Predictions of a model fitted to DFT for known or invented materials:

Calculations on Br₂Ca₃I₄ (R3̄m) with ML-r2SCAN+rVV10 yield an electron band mass of 0.90 m0.
Calculations on Ti3Ru2O10 (P42/mnm) with ML-r2SCAN+U yield an electron band mass of 2.75 m0.
Calculations on Fe₂Li₄O₅ (P2₁/c) with ML-r2SCAN+U yield an electron band mass of 15.1 m0.
With ML-r2SCAN+rVV10, we obtain for B₁₂H₂₀N₂ (Fm3̄) an electron band mass of 0.94 m0.
Calculations on Ag₂H₁₂C₁₉N₂O₇ (P3̄m1) with ML-r2SCAN+rVV10 yield an electron band mass of 4.0 m0.
With ML-r2SCAN+rVV10, we obtain for RbAgReBr6 (P312) an electron band mass of 7.5 m0.
With ML-r²SCAN, we obtain for Hf₃Pd₃Sb₄ (I4̄3d) an electron band mass of 0.43 m0.
Calculations on Cl₆CsMnY (P312) with ML-r2SCAN+U+rVV10 yield an electron band mass of 5.8 m0.